Estimated by a model fitted to DFT

Q: What does estimated r²SCAN+rVV10 give for Fm-3m LaTe(100) on P6422 TaSi2(10-10)?
A: The work of separation is 1.82 J/m^2.

Q: What does estimated r²SCAN+rVV10 give for P42/nmc Nb4O5(100) on P63mc CdS(11-20) (remark: this method failed a lab check: work of separation)?
A: The work of separation is 1.78 J/m^2.

Q: What does estimated r²SCAN+rVV10 give for P-3m1 Ni2In3(0001) on Fm-3m Ca(110)?
A: The work of separation is 2.02 J/m^2.

Q: What does estimated r²SCAN+rVV10 give for Pm-3m YbHg(110) on P6/mmm YbSi2(11-20)?
A: The work of separation is 1.85 J/m^2.

Q: What does estimated r²SCAN+rVV10 give for Pm-3m TbHg(111) on Pm-3m HoHg(110)?
A: The work of separation is 2.2 J/m^2.

Q: What does estimated r²SCAN+rVV10 give for R-3c NdAlO3(11-20) on P21/c Sr2B2O5(101)?
A: The work of separation is 1.05 J/m^2.

Task: estimate the estimated r²SCAN+rVV10 result for Fm-3m ScB12(110) on Fd-3m Si(110) (remark: this method failed a lab check: work of separation).
Answer: work of separation 3.43 J/m^2

Q: What does estimated r²SCAN+rVV10 give for Fm-3m Ag(111) on Pna21 BeSiN2(010) (remark: this method failed a lab check: work of separation)?
A: The work of separation is 1.14 J/m^2.

Task: estimate the estimated r²SCAN+rVV10 result for Fm-3m Au(100) on P63/mmc C(0001).
Answer: work of separation 0.49 J/m^2

Q: What does estimated r²SCAN+rVV10 give for R-3m KDyS2(10-14) on P4mm BaTiO3(210)?
A: The work of separation is 1.38 J/m^2.

Task: estimate the estimated r²SCAN+rVV10 result for Fm-3m Pb(110) on Ia-3 Dy2O3(110) (remark: this method failed a lab check: work of separation).
Answer: work of separation 0.77 J/m^2

Q: What does estimated r²SCAN+rVV10 give for Cmcm ScGe(111) on P42/mnm TiO2(110) (remark: this method failed a lab check: work of separation)?
A: The work of separation is 1.38 J/m^2.

Task: estimate the estimated r²SCAN+rVV10 result for R32 Ni3Se2(10-11) on P-3m1 Ba5Ta4O15(0001) (remark: this method failed a lab check: work of separation).
Answer: work of separation 0.37 J/m^2

Q: What does estimated r²SCAN+rVV10 give for Pm-3m PrHg(111) on P-3m1 MgO2H2(0001) (remark: this method failed a lab check: work of separation)?
A: The work of separation is 0.87 J/m^2.

Task: estimate the estimated r²SCAN+rVV10 result for Pm-3m YAg(100) on Fm-3m Ag(110).
Answer: work of separation 2.48 J/m^2

Task: estimate the estimated r²SCAN+rVV10 result for I-4 ZnGa2Se4(100) on Pnma CaTiO3(010).
Answer: work of separation 0.36 J/m^2

Q: What does estimated r²SCAN+rVV10 give for I4/mmm WSi2(110) on F-43m ZnS(100) (remark: this method failed a lab check: work of separation)?
A: The work of separation is 1.28 J/m^2.

Task: estimate the estimated r²SCAN+rVV10 result for I4/mcm Zr2Ni(110) on Pm-3m NbRh3(100).
Answer: work of separation 5.14 J/m^2

Task: estimate the estimated r²SCAN+rVV10 result for Fd-3m LuRh2(100) on F-43m AlP(110) (remark: this method failed a lab check: work of separation).
Answer: work of separation 2.44 J/m^2

Task: estimate the estimated r²SCAN+rVV10 result for Fm-3m Ir2P(100) on Pm-3m BaNbO3(100).
Answer: work of separation 4.29 J/m^2

Task: estimate the estimated r²SCAN+rVV10 result for I4/mmm TaNi2(110) on Cmcm La3TaO7(110) (remark: this method failed a lab check: work of separation).
Answer: work of separation 1.39 J/m^2

Task: estimate the estimated r²SCAN+rVV10 result for C2/m CuAl(11-2) on P6/mmm FeSn(20-21).
Answer: work of separation 2.29 J/m^2

Q: What does estimated r²SCAN+rVV10 give for Pm-3n Mo3Ge(110) on P63mc CdSe(11-20) (remark: this method failed a lab check: work of separation)?
A: The work of separation is 2.25 J/m^2.

Task: estimate the estimated r²SCAN+rVV10 result for Fddd TiSi2(010) on P4/mmm PdHg(110).
Answer: work of separation 2.33 J/m^2

Task: estimate the estimated r²SCAN+rVV10 result for Pm-3m YZn(111) on P4/mmm PdHg(101).
Answer: work of separation 2.71 J/m^2

Task: estimate the estimated r²SCAN+rVV10 result for ZrO2(001) (baddeleyite structure) covered by Na(110) (remark: this method failed a lab check: a work of adhesion's change between two substrates).
Answer: work of separation 0.78 J/m^2

Q: What does estimated r²SCAN+rVV10 give for P63/mmc NiSb(10-10) on I41/a BaWO4(112) (remark: this method failed a lab check: work of separation)?
A: The work of separation is 0.32 J/m^2.

Q: What does estimated r²SCAN+rVV10 give for P4/mmm Sr2Nb5O9(001) on Fm-3m Rh(100)?
A: The work of separation is 2.2 J/m^2.

Q: What does estimated r²SCAN+rVV10 give for I4/mmm Pt2Si(100) on R-3 BaSnF6(01-12) (remark: this method failed a lab check: work of separation)?
A: The work of separation is 0.52 J/m^2.

Task: estimate the estimated r²SCAN+rVV10 result for R-3m Sb2Te3(0001) on I41/amd CaCrO4(100).
Answer: work of separation 0.32 J/m^2

Task: estimate the estimated r²SCAN+rVV10 result for TiSi2(010) (C54 structure) covered by Mo(110) (remark: this method has passed no lab check, and failed one on pairs that react).
Answer: work of separation 4.23 J/m^2

Task: estimate the estimated r²SCAN+rVV10 result for Fm-3m NbN(100) on Pna21 ZnCl2(100) (remark: this method failed a lab check: work of separation).
Answer: work of separation 0.95 J/m^2